Surrogate-model predictions

According to ML-r2SCAN+rVV10, CsCl-type VTc (110) on C-type Ho2O3 (110) (remark: this method failed a lab check: work of separation) has a work of separation W_sep of 1.99 J m⁻².

According to ML-r2SCAN+rVV10, monoclinic Sr2Ru3O10 (10-1) on cubic Laves phase YNi2 (100) has a work of separation W_sep of 3.88 J m⁻².

According to ML-r2SCAN+rVV10, cubic CaSe (100) on hexagonal K3As (0001) has a work of separation W_sep of 0.3 J m⁻².

According to ML-r2SCAN+rVV10, body-centered cubic Nb (110) on rock-salt NiO (100) (remark: this method failed a lab check: work of separation) has a work of separation W_sep of 1.4 J m⁻².

According to ML-r2SCAN+rVV10, Pnma Pd3B(110) on P42/ncm AuBr(001) (remark: this method failed a lab check: work of separation) has a work of separation W_sep of 0.72 J m⁻².

At the ML-r2SCAN+rVV10 level, a Mg (0001) coating on V-terminated VB2 (0001) (aluminium diboride type) (remark: this method has passed no lab check, and failed one on pairs that react) shows a work of separation W_sep of 2.87 J m⁻².

According to ML-r2SCAN+rVV10, Au(111) on WSi2(001) (molybdenum disilicide structure) (remark: this method has passed no lab check, and failed one on pairs that react) has a work of separation W_sep of 2.58 J m⁻².

According to ML-r2SCAN+rVV10, tetragonal Nb4N5 (001) on cubic RbBr (100) (remark: this method failed a lab check: work of separation) has a work of separation W_sep of 0.51 J m⁻².

According to ML-r2SCAN+rVV10, tetragonal Mo2B (001) on cubic ZnAl2O4 (100) (remark: this method failed a lab check: work of separation) has a work of separation W_sep of 3.51 J m⁻².

At the ML-r2SCAN+rVV10 level, orthorhombic Pd3S (111) on cubic NaF (100) (remark: this method failed a lab check: work of separation) shows a work of separation W_sep of 0.57 J m⁻².

According to ML-r2SCAN+rVV10, orthorhombic CrB (010) on cubic BaO (100) (remark: this method failed a lab check: work of separation) has a work of separation W_sep of 1.18 J m⁻².

According to ML-r2SCAN+rVV10, hexagonal La (0001) on hexagonal C (0001) has a work of separation W_sep of 0.91 J m⁻².

According to ML-r2SCAN+rVV10, face-centered cubic Pt (110) on sillenite-type Bi12SiO20 (110) (remark: this method failed a lab check: work of separation) has a work of separation W_sep of 1.54 J m⁻².

At the ML-r2SCAN+rVV10 level, I4/mcm Ta2Ni(101) on R-3m Ti5Al2C3(0001) shows a work of separation W_sep of 4.31 J m⁻².

At the ML-r2SCAN+rVV10 level, body-centered cubic K (100) on hexagonal NbN (10-12) shows a work of separation W_sep of 1.32 J m⁻².

According to ML-r2SCAN+rVV10, rhombohedral Bi2Te2S (0001) on cubic CuCl (111)A has a work of separation W_sep of 0.25 J m⁻².

At the ML-r2SCAN+rVV10 level, a Pb (001) coating on ZrO2 (111) (baddeleyite structure) (remark: this method failed a lab check: a work of adhesion's change between two substrates) shows a work of separation W_sep of 0.42 J m⁻².

At the ML-r2SCAN+rVV10 level, Cu3Au-type NbIr3 (100) on hexagonal WS2 (0001) (remark: this method failed a lab check: work of separation) shows a work of separation W_sep of 1.62 J m⁻².

At the ML-r2SCAN+rVV10 level, cubic LaPb3 (110) on β-Mn-type Mo3Al2C (100) shows a work of separation W_sep of 2.29 J m⁻².

According to ML-r2SCAN+rVV10, cubic ScSb (100) on layered hexagonal MgMoN2 (10-12) (remark: this method failed a lab check: work of separation) has a work of separation W_sep of 1.5 J m⁻².

According to ML-r2SCAN+rVV10, Fd-3m YIr2(110) on C2/m AlNbO4(110) (remark: this method failed a lab check: work of separation) has a work of separation W_sep of 1.81 J m⁻².

At the ML-r2SCAN+rVV10 level, P63/mmc Zr2InN(0001) on I4/mcm Ta2B(211) shows a work of separation W_sep of 4.6 J m⁻².

At the ML-r2SCAN+rVV10 level, cubic Laves phase YPt2 (111) on L21 Co2FeSi (111) shows a work of separation W_sep of 3.63 J m⁻².

According to ML-r2SCAN+rVV10, rhombohedral PdCoO2 (0001) on cubic ScPd3 (111) has a work of separation W_sep of 4.4 J m⁻².

According to ML-r2SCAN+rVV10, cubic LaPt2 (110) on orthorhombic YGe3 (010) has a work of separation W_sep of 2.93 J m⁻².

At the ML-r2SCAN+rVV10 level, orthorhombic NiGe (011) on hexagonal WC (10-11) shows a work of separation W_sep of 3.1 J m⁻².

At the ML-r2SCAN+rVV10 level, orthorhombic Ta5B6 (010) on cubic PbTe (110) (remark: this method failed a lab check: work of separation) shows a work of separation W_sep of 1.35 J m⁻².

At the ML-r2SCAN+rVV10 level, R-3m PtCoO2(0001) on Pnma SrCO3(100) (remark: this method failed a lab check: work of separation) shows a work of separation W_sep of 1.66 J m⁻².

According to ML-r2SCAN+rVV10, cubic SrHg (111) on tetragonal LaOBr (001) (remark: this method failed a lab check: work of separation) has a work of separation W_sep of 0.44 J m⁻².

At the ML-r2SCAN+rVV10 level, Pm-3m MgAg(110) on P4/nmm ZrSiSe(001) shows a work of separation W_sep of 0.86 J m⁻².

According to ML-r2SCAN+rVV10, cubic TaN (100) on hexagonal CaP (10-10) (remark: this method failed a lab check: work of separation) has a work of separation W_sep of 1.56 J m⁻².

At the ML-r2SCAN+rVV10 level, R-3m LiPb(10-11) on P63/mmc Sc2O2S(0001) (remark: this method failed a lab check: work of separation) shows a work of separation W_sep of 0.84 J m⁻².